ML estimates for real and hypothetical materials (not calculations)

Within ML-r2SCAN+rVV10, melt-quenched amorphous Al2O3–TiO2 (58.7 mol% Al2O3, 41.3 mol% TiO2) (remark: a learned potential made the glass) is found to have a mean bond length of 1.851 Å.
Within ML-r2SCAN+rVV10, melt-quenched amorphous In2O3–GeO2–SnO2–ZnO (31.6 mol% In2O3, 31.6 mol% GeO2, 22.4 mol% SnO2, 14.5 mol% ZnO) (remark: a learned potential made the glass) is found to have a mean bond length of 2.055 Å.
amorphous Ta67Si9H22N2 at 2.579 g/cm³ was studied in ML-r2SCAN+rVV10 (remark: a learned potential made the glass), where its mean bond length equals 2.332 Å.
melt-quenched amorphous P26Te45Se29 (at.%) was studied in ML-r2SCAN+rVV10 (remark: a learned potential made the glass), where its mean bond length equals 2.519 Å.